Rough figures, taken from calculations and perturbed at random.

For migration of the Ti interstitial in zinc-blende GaSb (1+ charge state, unpaired electrons: 3) (remark: The search reached its limit of time before it had tried every likely hop, so a lower path is likelier than usual), approximate DFT-r2SCAN gives the 3D migration energy barrier Em as about 1.2 eV.
In this work, the 3D migration energy barrier Em for Cl migration by the vacancy mechanism in Y3Al5O12 (Ia-3d, garnet, on O's site, paired with a vacancy of O, charge +1) (remark: At the highest saddle the closed shell isn't the lowest electronic state) at the approximate DFT-r2SCAN level is about 3.60 eV.
Next is Mo migration by the interstitial mechanism in La2O3 (P-3m1, hexagonal, charge +6), where approximate DFT-r2SCAN puts the migration energy for two-dimensional diffusion in the (0 0 1) plane at 1.64 eV.
If approximate DFT-HSE06 is used for Fe migration by the interstitial mechanism in GeO2 (P3121, α-quartz, charge +3, unpaired electrons: 5), the resulting energy barrier for migration along [0 0 1] is about 0.40 eV.
The table lists the approximate DFT-HSE06 3D migration energy barrier Em for migration of the In interstitial in bixbyite Sc₂O₃ (1+ charge state) as about 1.45 eV.
If approximate DFT-HSE06 is used for migration of the Be interstitial in zinc-blende CdTe (2+ charge state), the resulting 3D migration energy barrier Em is 0.51 eV.
The entry for migration of the Mo interstitial in zircon-type ZrSiO₄ (6+ charge state) records the approximate DFT-HSE06 energy barrier for migration along [0 0 1] as 1.01 eV.
Modelling migration of the Fe interstitial in θ-Al₂O₃ (1+ charge state, unpaired electrons: 3) with approximate DFT-r2SCAN, one finds that the energy barrier for migration along [0 1 0] is about 0.30 eV.
The short answer is that the approximate DFT-r2SCAN migration energy for two-dimensional diffusion in the (0 0 1) plane for O-vacancy-assisted migration of O-site C in hexagonal La₂O₃ (neutral charge state) is about 1.30 eV.
Result for migration of the Pt interstitial in ordered crystalline ZnGaInO₄ (2+ charge state), approximate DFT-HSE06 level, energy barrier for migration along [0 1 0]: 2.51 eV.
Checked the approximate DFT-HSE06 3D migration energy barrier Em for Zn-vacancy-assisted migration of Zn-site Cd in zinc-blende ZnSe (2- charge state) and got 1.41 eV.
Method: approximate DFT-r2SCAN; property: energy barrier for migration along [0 0 1]; structure: migration of the Li interstitial in zircon-type ZrSiO₄ (1+ charge state); value: about 0.23 eV.
For migration of the Pt interstitial in zircon-type HfSiO₄ (2+ charge state), approximate DFT-HSE06 gives the energy barrier for migration along [0 0 1] as about 1.0 eV.
